Calculated results with some random noise added

crystal  symmetry  case  method  remark  result
monoclinic HfO2  P21/c  Ca on Hf's site next to a vacancy of O  approximate HSE06  -  binding energy (positive if they attract) (Ca_Hf(-2) + v_O(+2) → Ca_Hf–v_O(0)) 1.59 eV
ZB GaAs  -  (Si_As–C_As) defect complex  approximate HSE06  -  binding energy (positive if they attract) (C_As(-1) + Si_As(-1) → C_As–Si_As(-2)) -0.42 eV
InGaZnO4  P2/m  Li migration by the interstitial mechanism, ordered crystalline, charge +1  approximate r2SCAN  -  migration barrier (along [0 1 0]) 0.04 eV
tetragonal HfSiO4  I41/amd  (Va_O–Va_Hf) defect complex  approximate HSE06  v_Hf(-4) may not be converged  binding energy (positive if they attract) (v_Hf(-4) + v_O(+1) → v_Hf–v_O(-3)) 2.7 eV
α-quartz SiO2  P3221  B on Si's site next to Sn on Si's site  approximate HSE06  the host may rearrange around B_Si–Sn_Si(+1)  binding energy (positive if they attract) (Fermi level at the valence band's top) 0.76 eV
4H-SiC  P63mc  C on Si's site next to interstitial C  approximate HSE06  -  transition level above valence band (+1/0) 1.57 eV
rock salt MgO  -  (N_O–F_O) defect complex  approximate HSE06  -  transition level above valence band (+2/+1) 0.58 eV
CaF2  Fm-3m  La on Ca's site next to a vacancy of Ca  approximate HSE06  the host may rearrange around La_Ca–v_Ca(+1); the host may rearrange around v_Ca(0)  binding energy (positive if they attract) (La_Ca(+1) + v_Ca(0) → La_Ca–v_Ca(+1)) 0.6 eV